* CaLaC4 [P2/m, no. 10]: ML-r2SCAN meta-GGA longitudinal sound speed 5.92 km/s
* YGa6V [P-62m, no. 189]: ML-r2SCAN meta-GGA longitudinal sound speed 4.68 km/s
* Cs9Na23Ca2Mg6Sn30 [P21/c, no. 14]: ML-r2SCAN shifted to the HSE06 gap onset of direct absorption at 1 per μm 0.83 eV
* Na2NiBiF7 [Pnma, no. 62]: ML-r2SCAN+U distance to the next valence band of its spin 0.002 eV
* LiCu2SbS4 [I-42m, no. 121]: ML-r2SCAN meta-GGA zero point energy 38.5 meV/atom
* SrAgSnTe3 [P21/m, no. 11]: ML-r2SCAN+rVV10 estimated band gap with spin-orbit coupling 0.00 eV
* K2Cu4O3 [P-43n, no. 218]: ML-HSE06 hybrid DFT estimated least direct gap 2.80 eV
* SbYMoO6 [P42nm, no. 102]: ML-r2SCAN+U Poisson ratio 0.316